Sb2YTlSe5 [P6_3/m, #176], (10-10)-oriented surface
functional: ML-r2SCAN+rVV10
estimated energy gap at the surface: 0.98 eV

InLaBa3O6 [R-3c, #167], (11-20)-oriented surface
functional: ML-r²SCAN
estimated energy gap at the surface: 2.91 eV

GaHg2AgS4 [I-42m, #121], (100)-oriented surface
functional: ML-r²SCAN
estimated energy gap at the surface: 0.49 eV

Ag2TeO3 [Cmc21], (100) surface
functional: ML-r2SCAN+rVV10
estimated energy gap at the surface: 1.90 eV

Sn8O15 [P-1], (001) surface
functional: ML-r2SCAN+U
estimated energy gap at the surface: 0.43 eV

Mn2NiF6 [P4_2/mnm, #136], (110)-oriented surface
functional: ML-r2SCAN+U
estimated energy gap at the surface: 2.65 eV

AgFeMo2O7 [P-1], (1-11) surface
functional: ML-r2SCAN+U
estimated energy gap at the surface: 1.10 eV

Li4Fe2O5 [I-43m], (110) surface
functional: ML-r2SCAN+U
estimated energy gap at the surface: 2.34 eV

LaRbSe2 [R-3m, #166], (10-14)-oriented surface
functional: ML-r²SCAN
estimated energy gap at the surface: 2.47 eV

OsBa2H6 [Fm-3m, #225], (111)-oriented surface
functional: ML-r²SCAN
estimated energy gap at the surface: 1.98 eV

TaRb3O4 [Pmn2_1, #31], (010)-oriented surface
functional: ML-r²SCAN
estimated energy gap at the surface: 3.60 eV